YCuMoP2Pt8 (space group C2/c) was studied in ML-r2SCAN meta-GGA, where its Drude plasma frequency equals 2.7 eV.
PdFePt4 (space group Cmmm) was studied in ML-r2SCAN meta-GGA, where its Drude plasma frequency equals 5.8 eV.
Sr2PtAg (space group Amm2) was studied in ML-r²SCAN, from the Fermi surface, where its direction-averaged plasma frequency equals 4.0 eV.
Nb3VFe3CoTe4 (space group F-43m) was studied in ML-r2SCAN meta-GGA, where its Drude plasma frequency equals 1.7 eV.
Within ML-r2SCAN meta-GGA, V6AlSe (space group Pm-3) is found to have a Drude plasma frequency of 3.0 eV.
Within ML-r2SCAN meta-GGA, MnRu3 (space group Pm-3m) is found to have a Drude plasma frequency of 5.8 eV.
Sr3Ni2Zn4 (space group C2/m) was studied in ML-r2SCAN meta-GGA, where its Drude plasma frequency equals 3.8 eV.
Ba5Sr2Ca2Ag2Au (space group I4mm) was studied in ML-r2SCAN meta-GGA, where its Drude plasma frequency equals 2.1 eV.
EuSn2Br6 (space group R-3m) was studied in ML-r²SCAN+rVV10, from the Fermi surface, where its direction-averaged plasma frequency equals 0.4 eV.
Within ML-r2SCAN meta-GGA, V6CrGa (space group Pm-3) is found to have a Drude plasma frequency of 2.6 eV.
Within ML-r2SCAN meta-GGA, Y2AuSi (space group Amm2) is found to have a Drude plasma frequency of 2.8 eV.
Ti5WIn2 (space group P-4) was studied in ML-r2SCAN meta-GGA, where its Drude plasma frequency equals 1.9 eV.
Within ML-r2SCAN meta-GGA, Mg4CuAg3 (space group P4/mmm) is found to have a Drude plasma frequency of 8.0 eV.
Within ML-r2SCAN meta-GGA, Ta4OsSi3 (space group R32) is found to have a Drude plasma frequency of 2.1 eV.
Y8CAs3S3 (space group P-6m2) was studied in ML-r²SCAN+rVV10, where its Drude plasma frequency equals 2.8 eV.
Ca3Rh2Zn3 (space group Cmcm) was studied in ML-r2SCAN meta-GGA, where its Drude plasma frequency equals 3.2 eV.
Within ML-r²SCAN+rVV10, from the Fermi surface, Hf2TiN2 (space group I4/mmm) is found to have a direction-averaged plasma frequency of 4.4 eV.
TbRhAu4 (space group P3m1) was studied in ML-r2SCAN meta-GGA, where its Drude plasma frequency equals 3.6 eV.
Within ML-r2SCAN meta-GGA, Ni2Pd3Cu2Au (space group Fmm2) is found to have a Drude plasma frequency of 5.0 eV.
Fe2Rh3 (space group C2/c) was studied in ML-r2SCAN meta-GGA, where its Drude plasma frequency equals 3.7 eV.
Within ML-r2SCAN meta-GGA, Ni2As (space group Cmc2_1) is found to have a Drude plasma frequency of 2.8 eV.
FeCo2Ga4 (space group R-3m) was studied in ML-r2SCAN meta-GGA, where its Drude plasma frequency equals 3.4 eV.
Within ML-r2SCAN meta-GGA, Y12Bi2SbPb3C6 (space group C2) is found to have a Drude plasma frequency of 2.0 eV.
Within ML-r2SCAN meta-GGA, ordered In0.5Al0.5Au (space group P4/mmm) is found to have a Drude plasma frequency of 8.4 eV.